Estimates, from a fitted model

Rb2Na2PdS3's ML-estimated χ is 1.85 electronvolts.